Rough figures, taken from calculations and perturbed at random

Within approximate DFT (r2SCAN), the Mn–vacancy pair moving on the Ru sublattice in Ru is found to have a three-dimensional migration energy of 2.16 eV.
Within approximate hybrid DFT (HSE06), a Lu–Mg defect pair (LuHf–MgHf) in monoclinic HfO₂ (remark: the host may rearrange around Lu_Hf–Mg_Hf(0)) is found to have a pairing energy (neutral pair from neutral constituents, positive = bound) of 0.66 eV.
Interstitial W diffusion in monoclinic O₂Zr (doubly positive) was studied in approximate DFT (r2SCAN), where its ΔEm ([1 0 1] direction) equals 3.03 eV.
Within approximate hybrid DFT (HSE06), a missing C atom (VC) in 4H-CSi is found to have an acceptor ionization energy (0/-) of 2.93 eV.
Within approximate hybrid DFT (HSE06), P on Si's site next to Sb on Si's site in diamond cubic Si in Fd-3m is found to have a pairing energy (EF at the CBM, positive = bound) of 0 eV.
Interstitial vanadium diffusion in AlAs (doubly positive, unpaired electrons: 3) was studied in approximate hybrid DFT (HSE06), where its three-dimensional migration energy equals 1.63 eV.
Within approximate hybrid DFT (HSE06), Hf on In's site next to Hf on In's site in InGaZnO4 in P2/m (an ordered alloy) is found to have a pairing energy (Hf(In)• + Hf(In)• ⇌ (Hf(In)–Hf(In))••, positive = bound) of 0.15 eV.
A Be–In defect pair (BeGa–InGa) in β-Ga₂O₃ was studied in approximate hybrid DFT (HSE06), where its trap level Et − Ev (+/0) equals 0.84 eV.
N on O's site next to N on O's site in rutile GeO2 in P42/mnm was studied in approximate hybrid DFT (HSE06) (remark: the host may rearrange around N_O–N_O(+4); the host may rearrange around N_O(+4)), where its pairing energy (N(O)× + N(O)•••• ⇌ (N(O)–N(O))••••, positive = bound) equals 3.24 eV.
Within approximate hybrid DFT (HSE06), an Y–vacancy defect pair (YSn–VO) in α-OSn (remark: Y_Sn–v_O(+1) has rearranged away from the named sites) is found to have a pairing energy (Y(Sn)• + v(O)× ⇌ (Y(Sn)–v(O))•, positive = bound) of 0.18 eV.
An oxygen divacancy (VO–VO) in A-type La₂O₃ was studied in approximate hybrid DFT (HSE06), where its trap level Et − Ev (2+/+) equals 4.07 eV.
Within approximate hybrid DFT (HSE06), a Li–S defect pair (LiGa–SN) in GaN is found to have a pairing energy (EF at the CBM, positive = bound) of 1.93 eV.